Estimates for ideal, clean interfaces

Within ML-r2SCAN+rVV10, Na2Te(111) [Fm-3m]/Cu2ZnSiTe4(110) [I-42m] is found to have a work of separation of 0.43 J/m².
Sn(100) [I41/amd]/Zr5Ge3(10-10) [P63/mcm] was studied in ML-r2SCAN+rVV10, where its work of separation equals 2.54 J/m².
Within ML-r2SCAN+rVV10, RuAl(110) on scheelite-type SrMoO4(001) (remark: this method failed a lab check: a work of adhesion's change between two substrates) is found to have a work of separation of 0.9 J/m².
Within ML-r2SCAN+rVV10, LaBi(100) [Fm-3m]/TiB2(10-12) [P6/mmm] is found to have a work of separation of 1.88 J/m².
Within ML-r2SCAN+rVV10, KPrO2(0001) [R-3m]/SrV2O6(001) [Pnma] is found to have a work of separation of 0.68 J/m².
Within ML-r2SCAN+rVV10, PtCoO2(0001) [R-3m]/CdSnP2(110) [I-42d] (remark: this method failed a lab check: work of separation) is found to have a work of separation of 3.71 J/m².
Within ML-r2SCAN+rVV10, MoP(0001) [P-6m2]/TiGe2(010) [Fddd] is found to have a work of separation of 4.1 J/m².
Within ML-r2SCAN+rVV10, P-31m Ta2N(0001) on Fm-3m Co2MnSi(111) is found to have a work of separation of 5.22 J/m².
LaH2(111) [Fm-3m]/Ag2BaSnS4(100) [I222] was studied in ML-r2SCAN+rVV10 (remark: this method failed a lab check: work of separation), where its work of separation equals 1.66 J/m².
Within ML-r2SCAN+rVV10, PrH2(110) [Fm-3m]/W(110) [Im-3m] is found to have a work of separation of 2.55 J/m².
Within ML-r2SCAN+rVV10, PtIn2(110) [Fm-3m]/CuSe2(010) [Pnnm] is found to have a work of separation of 1.17 J/m².
Within ML-r2SCAN+rVV10, P6422 TaSi2(10-10) on R-3c IrF3(10-11) (remark: this method failed a lab check: work of separation) is found to have a work of separation of 3.74 J/m².
Within ML-r2SCAN+rVV10, VN(100) [Fm-3m]/Nb3Te(100) [Pm-3n] is found to have a work of separation of 2.54 J/m².
Within ML-r2SCAN+rVV10, Cs(100) [Im-3m]/CsN3(112) [I4/mcm] (remark: this method failed a lab check: work of separation) is found to have a work of separation of 0.39 J/m².
BaAg5(0001) [P6/mmm]/HfO2(100) [P42/nmc] was studied in ML-r2SCAN+rVV10 (remark: this method failed a lab check: work of separation), where its work of separation equals 1.3 J/m².
Within ML-r2SCAN+rVV10, Nb5Te4(110) [I4/m]/LaCuOSe(100) [P4/nmm] (remark: this method failed a lab check: work of separation) is found to have a work of separation of 0.67 J/m².
Within ML-r2SCAN+rVV10, TmAu(110) [Pm-3m]/YSb(100) [Fm-3m] is found to have a work of separation of 1.39 J/m².
TiNb3O6(10-11) [R-3]/Sc2Se3(001) [Fddd] was studied in ML-r2SCAN+rVV10, where its work of separation equals 1.17 J/m².
Within ML-r2SCAN+rVV10, Al3Sc(111) on Li2O(111) (antifluorite structure) (remark: this method failed a lab check: a work of adhesion's change between two substrates) is found to have a work of separation of 0.57 J/m².
W2B(001) [I4/mcm]/NiTe2(0001) [P-3m1] was studied in ML-r2SCAN+rVV10, where its work of separation equals 2.76 J/m².
P6/mmm TiB2(10-12) on R32 Ni3Se2(10-11) was studied in ML-r2SCAN+rVV10, where its work of separation equals 2.93 J/m².
InGaSb2(100) [P-4m2] [zincblende (110)]/BaSrTi2O6(100) [I4mm] [perovskite (110)] was studied in ML-r2SCAN+rVV10, where its work of separation equals 0.78 J/m².
P6/mmm ScB2(0001) on P-3m1 Ta2C(01-11) was studied in ML-r2SCAN+rVV10, where its work of separation equals 5.31 J/m².
Ba3P4(010) [Fdd2]/CaSnO3(10-14) [R-3] was studied in ML-r2SCAN+rVV10, where its work of separation equals 0.83 J/m².